ML estimates (not first-principles results).

When a V_{P}^0 center in monoclinic Ni5O4(PO4)2 (C2, No. 5) (P-rich conditions) is calculated with ML-r2SCAN+U, the defect formation enthalpy ΔHf is 11.07 eV.

We ran ML-r2SCAN+rVV10 on a V_{Sc}^0 center in orthorhombic RbZnScSe3 (Cmcm, No. 63) (Sc-rich conditions) and found that its defect formation enthalpy ΔHf is 7.68 eV.

When a neutral N vacancy in Al3ZnN (Pm-3m) (N-rich) is calculated with ML-r²SCAN, the defect formation enthalpy ΔHf is 2.97 eV.

We ran ML-r²SCAN on a V_{Mn}^0 center in tetragonal AgCu2MnS4 (I-42m, No. 121) (Mn-rich conditions) and found that its defect formation enthalpy ΔHf is 3.71 eV.

When a V_{Au}^0 center in cubic Ag3AuSe2 (I4132, No. 214) (Au-rich conditions) is calculated with ML-r2SCAN+rVV10, the defect formation enthalpy ΔHf is 0.76 eV.

When a V_{Se}^0 center in rhombohedral ThW6Se8 (R-3, No. 148) (Se-rich conditions) is calculated with ML-r²SCAN, the defect formation enthalpy ΔHf is 3.29 eV.

When a V_{Sb}^0 center in tetragonal ordered Al0.5Ga0.5Sb (I-42d, No. 122) (Sb-rich conditions) is calculated with ML-r2SCAN+rVV10, the defect formation enthalpy ΔHf is 3.57 eV.

We ran ML-r²SCAN on a V_{O}^0 center in monoclinic Ga2Si2O7 (P21/c, No. 14) (O-rich conditions) and found that its defect formation enthalpy ΔHf is 4.83 eV.